crystal & symmetry & system & theory & ionisation energy [eV] \\
\hline
Cs2SnI4Cl2 & C2/m & (131) surface & ML-r2SCAN & 6.3 \\
YGaS₃ (0 0 1) & P2₁/m & - & ML-r2SCAN & 6.9 \\
HgAsO₂ (1 0 0) & P2₁/c & - & ML-r2SCAN & 6.0 \\
C₂₀H₂₈N₆O₆ (0 1 0) & P-1 & - & ML-r2SCAN+rVV10 & 5.3 \\
Mg₂BeSe₃ (1 0 0) & Cmc2₁ & - & ML-r2SCAN & 6.6 \\
C₆H₁₆CoN₁₀O₈ (1 1 1) & P-1 & - & ML-r2SCAN+rVV10 & 5.2 \\
KSb3O8 & Cmcm & (010) surface & ML-r2SCAN & 5.9 \\
HfCu4Ge8O18 & Pcca & (210) surface & ML-r2SCAN & 5.5 \\
CsRbHgCl₄ (1 1 -2) & P2₁/m & - & ML-r2SCAN+rVV10 & 6.8 \\
SrMnCrSi₂O₇ (1 1 -2) & C2/c & - & ML-r2SCAN & 4.3 \\
FrTaB₂O₆ (0 1 0) & Pmn2₁ & - & ML-r2SCAN & 5.9 \\
K₄MgP₁₄ (2 4 -1) & C2/c & - & ML-r2SCAN+rVV10 & 4.3 \\
TlNbAl₂O₆ (1 0 0) & Pna2₁ & - & ML-r2SCAN & 6.4 \\
Rb₂InFeF₆ (1 1 1) & Fm-3m & - & ML-r2SCAN & 4.3 \\
AgMo2AsSe3 & Pm & (010) surface & ML-r2SCAN+rVV10 & 4.9 \\
ReSb₄O₈ (1 1 0) & C2/c & - & ML-r2SCAN & 4.4 \\
Ba₆ZnGa₉BO₂₂ (01-14) & P-3m1 & - & ML-PBEsol & 5.0 \\
LiAsN2 & I-42d & (110) surface & ML-r2SCAN & 6.2 \\
La2YFe3Ge6O21 & C2 & (20-1) surface & ML-r2SCAN & 6.3 \\
SrS (strontium sulfide) & P6₃/mmc & (11-20)-oriented surface & ML-r2SCAN & 4.3 \\
K₃Ga₂AlTe₆ (1 1 0) & I4/mcm & - & ML-r2SCAN+rVV10 & 3.4 \\
MgAl2GeP4 & I-4 & (121) surface & ML-r2SCAN & 5.6 \\
AsVO₅ (1 1 0) & C2/c & - & ML-r2SCAN+rVV10 & 9.2 \\
CsLiPbSe₂ (0 1 0) & C2/m & - & ML-r2SCAN+D4 & 4.1 \\